Calculated results with some random noise added

With approximate r2SCAN, we obtain for the +2 state of Mg in interstitial configuration in tetragonal SrTiO3 a kinetic barrier to long-range diffusion (in all three dimensions) of 0.6 eV.